Estimates, from a fitted model

For each compound: ML-estimated ΔH_f [eV/atom]; ML-estimated modulus of elasticity [GPa]; ML-estimated melting point T_m [K]
LuRh3 -0.56 207 2000
LiCr0.36Mn1.64O4 -2.1 123 1500
BrH4ClO4 -0.32 16.2 270
EuS2 -1.8 82 1600
Fd-3m Sm2Pb2O7 -2.3 183 1800
Ag0.6Sn0.4 -0.02 59 710
NaRhF4 -2.2 65 970
Ni4S -0.18 166 1300
Ag5Te3 -0.12 39.8 1100
CoNi2Rh2Au6 0.03 144 1300
P63/mmc YbSi2 -0.56 129 1600
ScBr3 -2.0 25.9 1000
HoOF0.25Cl0.75 -3.6 123 1800
BP3S9 -0.34 18.6 620
Mg2Zn6SiS10 -1.2 76 1500
H3O2 -0.9 27.2 330
Bi4O5 -1.2 72 1100
P3Pd -0.33 150 1200
CaI3 -1.5 16.8 890
HgFBr -1.1 31.3 600
SbSCl -0.62 31.6 640
Pm-3m Ba3CaO -1.2 25.4 1100
Ag3BaSe4 -0.66 40.9 1000
MgH4SO6 -1.7 58 680